Surrogate-model predictions

According to surrogate r2SCAN+rVV10, I4/mcm Ni2B(211) on P63/mmc La(0001) has a W_sep of 3.45 J m⁻².
At the surrogate r2SCAN+rVV10 level, P4/nmm ThOTe(001) on a P-3m1 SrMg2Sb2(0001) substrate shows a W_sep of 0.43 J m⁻².
According to surrogate r2SCAN+rVV10, P6_3/mmc AuSn(10-10) on a Fm-3m TbAs(100) substrate has a W_sep of 1.04 J m⁻².
At the surrogate r2SCAN+rVV10 level, P4/nmm HfSiS(001) on a P2_13 PdGa(111) substrate shows a W_sep of 1.13 J m⁻².